formula, symmetry, method, energy of formation [eV per atom]
Sb2TeSe5, Cmcm, ML-r2SCAN+D4, -0.06
Pd2GaBi, Pmmn, ML-r²SCAN, -0.40